Rough figures, taken from calculations and perturbed at random

[approximate HSE06] α-Al2O3, Ga substituting for Al adjacent to interstitial Cu (remark: the host may rearrange around Ga_Al–Cu_i(-1); the host may rearrange around Cu_i(-1)): binding energy (positive if they attract) (Ga_Al(0) + Cu_i(-1) → Ga_Al–Cu_i(-1)) = 2.07 eV
[approximate HSE06] HfZrO4 (space group Pc), Si on the Hf site paired with a W_Hf substitution, an ordered alloy: binding energy (positive if they attract) (Si_Hf(+1) + W_Hf(+2) → Si_Hf–W_Hf(+3)) = -0.29 eV
[approximate HSE06] C (space group Fd-3m), N on C's site next to a vacancy of C: -1/-2 ionization level above the VBM = 4.87 eV
[approximate HSE06] α-SnO (space group P4/nmm), 1NN complex of the Y-on-Sn substitution with one H atom in an interstitial position (remark: at or just beyond a band edge in HSE06): +2/0 thermodynamic level (from VBM) = -0.13 eV
[approximate HSE06] zinc-blende GaAs (space group F-43m), O substituting for As paired with one O atom in place of a host As atom at nearest-neighbour distance (remark: the host may rearrange around O_As–O_As(0); the host may rearrange around O_As(-1)): binding energy (positive if they attract) (O_As(-1) + O_As(+1) → O_As–O_As(0)) = 1.28 eV
[approximate HSE06] alpha-quartz SiO2 (space group P3221), Sn_Si-V_Si pair (remark: Sn_Si–v_Si(0) may not be converged; Sn_Si–v_Si can rearrange into a lower defect): binding energy (positive if they attract) (between neutral defects) = 1.14 eV
[approximate HSE06] 4H-SiC (space group P63mc), sulfur substituting for carbon paired with interstitial fluorine: ε(0/-1) − E_V = 3.42 eV
[approximate HSE06] monoclinic ZrO2, niobium in place of one zirconium atom paired with a strontium atom occupying a zirconium site: energy lowering upon pairing, Nb_Zr(-1) + Sr_Zr(-2) → Nb_Zr–Sr_Zr(-3) = -0.17 eV
[approximate HSE06] alpha-BeO, B_Be-B_Be pair: pair binding energy for a Fermi level at the valence band's top = -1.21 eV
[approximate HSE06] diamond cubic Si (space group Fd-3m), 1NN complex of substitutional Pt on the Si site with Se on the Si sublattice: binding energy (positive if they attract) (Pt_Si(0) + Se_Si(+1) → Pt_Si–Se_Si(+1)) = 1.96 eV
[approximate HSE06] rutile TiO2 (space group P42/mnm), Mg at a site normally held by Ti and Nb occupying one Ti site on neighbouring sites (remark: sensitive to the host's soft mode; the host may rearrange around Mg_Ti–Nb_Ti(+1)): fixed-charge binding energy (q = +1) = -0.13 eV
[approximate HSE06] wurtzite AlN (space group P63mc), O-on-N substitution next to C occupying one N site: transition level above valence band (0/-2) = 5.7 eV